Estimated by a model fitted to DFT

| Crystal | Case | Functional | Remark | Result |
|---|---|---|---|---|
| 4H-SiC | nearest-neighbor pair of an extra, interstitial Ni atom and Ga in place of one Si atom | ML-predicted HSE06 | - | association energy for Ga_Si(-1) + Ni_i(+1) → Ga_Si–Ni_i(0) 0.84 eV |
| β-Si3N4 | Be substituting for Si adjacent to a single Zr atom replacing Si | surrogate HSE06 | shallow levels aren't counted | 0/-1 level, VBM-referenced 0.87 eV |
| ZrO2 | Zr-site Zn with an adjacent Zr vacancy [-6], tetragonal | ML-predicted r2SCAN | - | hopping barrier for long-range diffusion 2.55 eV |
| baddeleyite-type HfO2 | lutetium substitutional on hafnium complexed with an interstitial vanadium atom | ML-predicted HSE06 | - | binding energy (positive if they attract) (between neutral defects) 3.97 eV |
| bixbyite In2O3 | nearest-neighbor pair of an Y atom occupying an In site and substitutional Li on the In sublattice | surrogate HSE06 | - | neutral-state association energy 0.29 eV |
| β-Ga2O3 | fluorine interstitial beside manganese substituting for gallium | ML-estimated HSE06 | shallow levels aren't counted | transition level above valence band (-1/-2) 3.44 eV |
| Hf0.5Zr0.5O2 in hafnia's polar orthorhombic form, with Hf and Zr in alternate (001) planes | Be in place of one Hf atom next to a V_Zr vacancy | ML-estimated HSE06 | - | fixed-charge binding energy (q = 0) 1.71 eV |
| rock-salt MgO | nearest-neighbor pair of C in place of one O atom and Be at a Mg site | surrogate HSE06 | - | energy lowering upon pairing, Be_Mg(0) + C_O(0) → Be_Mg–C_O(0) 1.07 eV |
| wurtzite AlN | Te on N's site next to interstitial N | estimated HSE06 | shallow levels aren't counted | energy of the +1/0 transition above the valence band top 1.99 eV |
| corundum (Al2O3) | nearest-neighbor pair of interstitial Be and C replacing an Al atom | ML-estimated HSE06 | shallow levels aren't counted | ε(+3/+1) referenced to the valence band edge 3.53 eV |
| TaC | Nb(Ta) diffusing via V(Ta), rock-salt | ML-r2SCAN | - | long-range migration barrier 5.1 eV |
| Si-I | substitutional palladium on the silicon sublattice next to tin on the silicon site | ML-estimated HSE06 | - | binding energy at E_F = the valence band's top 0.24 eV |